Learned estimates of DFT results (not calculations):

Compound & Functional & Remark & Mean bond length [Å] \\
\hline
amorphous In71B24Ru5 oxynitride with 59% N & ML-r2SCAN+rVV10 & a learned potential made the glass & 2.144 \\
amorphous Mg37Si32Al27B4 oxide & ML-r2SCAN+rVV10 & a learned potential made the glass & 1.827 \\
melt-quenched amorphous Si26.3Al12.1Ca2O32.7N26.8 & ML-r2SCAN+rVV10 & a learned potential made the glass & 1.794 \\
amorphous Pt75B12Ta13 & ML-r2SCAN & a learned potential made the glass & 2.697 \\
melt-quenched amorphous B-Si-Zn-Mg-O (cation ratio B:Si:Zn:Mg = 43:35:18:4) & ML-r2SCAN+rVV10 & a learned potential made the glass & 1.619 \\
melt-quenched amorphous Ta-Hf-Ti-O (cation ratio Ta:Hf:Ti = 59:22:19) & ML-r2SCAN+rVV10 & a learned potential made the glass & 1.992 \\
melt-quenched amorphous molybdenum-oxygen (79 at.% Mo and 21 at.% O) & ML-r2SCAN & a learned potential made the glass & 2.710 \\
amorphous Si75N15P10 oxide & ML-r2SCAN+rVV10 & a learned potential made the glass & 1.620 \\
melt-quenched amorphous Hf-Sr-Ba-O (cation ratio Hf:Sr:Ba = 72:22:6) & ML-r2SCAN+rVV10 & a learned potential made the glass & 2.261 \\
amorphous Sb31Ge2Te67 & ML-r2SCAN+rVV10 & a learned potential made the glass & 2.894 \\
melt-quenched amorphous Ti-La-Pb-O (cation ratio Ti:La:Pb = 43:32:25) & ML-r2SCAN+rVV10 & a learned potential made the glass & 2.273 \\
amorphous Zn88La12 oxide & ML-r2SCAN+rVV10 & a learned potential made the glass & 2.070 \\
amorphous Al70B19Si11 oxide & ML-r2SCAN+rVV10 & a learned potential made the glass & 1.732 \\
melt-quenched amorphous Zn-Ge-W-Te-O (cation ratio Zn:Ge:W:Te = 36:29:25:10) & ML-r2SCAN+rVV10 & a learned potential made the glass & 1.881 \\
melt-quenched amorphous Si30.2B7.6O42.9N19.3 & ML-r2SCAN+rVV10 & a learned potential made the glass & 1.622 \\
melt-quenched amorphous Si-Mg-B-O (cation ratio Si:Mg:B = 53:28:19) & ML-r2SCAN+rVV10 & a learned potential made the glass & 1.718 \\